# Predictions of a model fitted to DFT for possibly hypothetical materials (not first-principles results)

## amorphous HfSiO4/Pt3Tl interface, with 7 O/nm² at the interface
ML-DFT-r2SCAN results
remark: a learned potential made the glass
work per unit area to separate the interface without relaxation: 1.4 J/m²

## amorphous Al2O3/crystalline RuZr interface, with 4.5 O/nm² at the interface
ML-DFT-r2SCAN results
remark: a learned potential made the glass
work per unit area to separate the interface without relaxation: 3.2 J/m²

## Pd3Co on amorphous HfO2
ML-DFT-r2SCAN results
remark: a learned potential made the glass
work per unit area to separate the interface without relaxation: 1.4 J/m²

## amorphous Al2O3/crystalline CoZrN2 interface, with 4.5 O/nm² at the interface
ML-DFT-r2SCAN results
remark: a learned potential made the glass
work per unit area to separate the interface without relaxation: 3.4 J/m²

## amorphous HfO2/crystalline Ta3V interface, with 2 O/nm² at the interface
ML-DFT-r2SCAN results
remark: a learned potential made the glass
work per unit area to separate the interface without relaxation: 3.3 J/m²

## crystalline W3YN4 on amorphous ZrO2
ML-DFT-r2SCAN results
remark: a learned potential made the glass
work per unit area to separate the interface without relaxation: 2.3 J/m²

## amorphous HfSiO4/crystalline TaZr interface, with 7 O/nm² at the interface
ML-DFT-r2SCAN results
remark: a learned potential made the glass
work per unit area to separate the interface without relaxation: 1.8 J/m²

## amorphous ZrO2/LuTi interface
ML-DFT-r2SCAN results
remark: a learned potential made the glass
work per unit area to separate the interface without relaxation: 4.7 J/m²

## amorphous ZrO2/Hf3Rh interface
ML-DFT-r2SCAN results
remark: a learned potential made the glass
work per unit area to separate the interface without relaxation: 4.2 J/m²

## Mg3Ti on amorphous HfSiO4
ML-DFT-r2SCAN results
remark: a learned potential made the glass
work per unit area to separate the interface without relaxation: 1.4 J/m²

## amorphous HfO2/crystalline HfN interface
ML-DFT-r2SCAN results
remark: a learned potential made the glass
work per unit area to separate the interface without relaxation: 2.8 J/m²

## amorphous HfO2/crystalline CrNi interface
ML-DFT-r2SCAN results
remark: a learned potential made the glass
work per unit area to separate the interface without relaxation: 2.8 J/m²